Approximate values from a learned model for real and hypothetical materials (not first-principles results)

With ML-r2SCAN with hybrid band edges, we obtain for amorphous Si0.5B0.5O1.5N0.17/GaN (remark: a learned potential made the glass; this method failed a lab check) a conduction band offset E_c(Si0.5B0.5O1.5N0.17) − E_c(GaN) of 4.25 eV.
With ML-r2SCAN with hybrid band edges, we obtain for amorphous Al0.5Ga0.5O0.91N0.39/InGaAs2 (remark: a learned potential made the glass; this method failed a lab check) a conduction band offset E_c(Al0.5Ga0.5O0.91N0.39) − E_c(InGaAs2) of 1.55 eV.
With ML-r2SCAN with hybrid band edges, we obtain for amorphous Ti0.9Zn0.1O1.38N0.35/AlGaAs2 (remark: a learned potential made the glass; this method failed a lab check) a conduction band offset E_c(Ti0.9Zn0.1O1.38N0.35) − E_c(AlGaAs2) of -0.28 eV.
With ML-r2SCAN with hybrid band edges, we obtain for amorphous Ti0.6Ca0.4O1.6 on SiGe (remark: a learned potential made the glass; this method failed a lab check) a conduction band offset E_c(Ti0.6Ca0.4O1.6) − E_c(SiGe) of 1.19 eV.